# Values estimated by a neural network for real and hypothetical materials (not simulated directly)

ML-r2SCAN run on Pt3Hf2Al3 (Immm) finished: resistivity times mean free path along best axis = 11.7 ×10⁻¹⁶ Ω m²
ML-r2SCAN+U run on Cs2NiPt2O6 (P-42c) finished: predicted least direct gap = 1.69 eV
ML-r2SCAN+rVV10 shifted to the HSE06 gap run on KMg2Cl5 (Cmcm) finished: direct absorption at 589 nm = 0.0 per μm
ML-r2SCAN+rVV10 with HSE06 band edges run on TiN(100) contact on SnS(100) (remark: this method failed a lab check) finished: hole barrier = 1.32 eV
ML-r2SCAN run on LaCr2Al3 (I4/mmm) finished: interband ε2 (1.25 eV) = 29.2
ML-r2SCAN+rVV10 run on Cs2Ca3Co8Ge8 (I4/mmm) finished: lead of parallel spins over the best other order = -7 meV per magnetic atom
ML-r2SCAN run on Mg3RhAl3Ge2 (P-62m) finished: resistivity times mean free path along worst axis = 15.3 ×10⁻¹⁶ Ω m²
ML-r2SCAN+rVV10 run on bismuth sulfide (Bi2S3) (P-1), (010) slab finished: tensile surface stress averaged over directions = 0.16 N/m
ML-r2SCAN run on Hf2Pd (I4/mmm) finished: lowest plasmon = 13.5 eV
ML-r2SCAN run on MgTiSiNi7 (I4mm) finished: colour CIELAB (L*) = 82.3
ML-r2SCAN and HSE06 run on KYbY3F13 (I41/a) finished: birefringence = 0.015
ML-r2SCAN run on Y2SiSe (I4_1/amd) finished: unscreened plasma energy of free electrons = 1.88 eV
ML-r2SCAN run on ScTa2WC4 (P4/mmm) finished: resistivity times mean free path along best axis = 10.5 ×10⁻¹⁶ Ω m²
ML-r2SCAN run on Cr4Mg3Sn2 (Amm2) finished: cohesive energy = 2.84 eV/atom
ML-PBEsol run on Ca4CuZn3 (Pmm2) finished: Young's modulus = 40.4 GPa
ML-r2SCAN run on AgTl2Ir3F12 (R-3m) finished: predicted least direct gap with spin-orbit coupling = 1.47 eV